Surrogate-model predictions

Al3Sc (111)/TaN-ended TaN (11−21) (ε-TaN type) interface / ML-r2SCAN+rVV10 (remark: this method has passed no lab check, and failed one on pairs that react) / work of separation 2.4 J/m²
hexagonal YCuO2 (11-22)/monoclinic Ga2O3 (100) stack / ML-r2SCAN+rVV10 / work of separation 1.1 J/m²
tetragonal CrO2 (100)/cubic BaO (100) stack / ML-r2SCAN+rVV10 (remark: this method failed a lab check: work of separation) / work of separation 1 J/m²
tetragonal CoGa3 (001)/cubic Ir (100) stack / ML-r2SCAN+rVV10 / work of separation 4.9 J/m²